A fitted model's guesses for real and hypothetical materials:

* K3CeSb2 [R-3]: ML-r2SCAN bulk modulus −V(∂P/∂V) 19 GPa
* Sn3Se2Te [C2/m]: ML-r2SCAN reflectance at the dip minimum 63.2 %
* Y4Be15Fe3NiSn8 [Pmm2]: ML-r2SCAN current spin polarisation P 13 %
* MnMoO4 [P-421m]: ML-r2SCAN+U magnetisation μ_0M 0.754 T
* Sb2CaAl6 [P6/mmm]: ML-r2SCAN 400–700 nm absorption cross section per volume of a sphere in water in the small-particle limit 8.78 μm²/μm³
* ScNb2Al7Co8Pt [P4mm]: ML-r2SCAN v_F,rms 3.64 ×10⁵ m/s
* ScAl(PO4)2 [I-4m2]: ML-r2SCAN polaronic binding energy of a conduction electron 385 meV
* Gd2FeCoO6 [R-3], calculated at 300 K: ML-r2SCAN+U median heat-carrier speed 2.80 km s⁻¹
* Ni2P2O7 [Cc], interstitial P, in the growth that favours it most: ML-r2SCAN+rVV10 with HSE06 band edges (remark: further charges may be stable) defect formation energy at the valence band maximum (q = +2) 0.21 eV
* BaMg9Al3 [C2/m]: ML-r2SCAN imaginary relative permittivity (2nk) at 633 nm 21.7
* SrZn2Sb2 [P-3m1]: ML-r2SCAN+rVV10 phonon contribution to the Helmholtz free energy (T = 200 K) -14.1 meV atom⁻¹
* HfHgAl [P63mc], neutral Al vacancy, Al-rich: ML-r2SCAN Δμ_tot 0.00 μ_B